Machine-learning estimates, not calculations

formula, space group, case, method, remark, +2/+1 charge-state transition energy above the VBM [eV]
4H-SiC, P63mc, nearest-neighbor pair of Mg substituting for Si and Ga on the C site, ML-estimated HSE06, shallow levels aren't counted, 0.16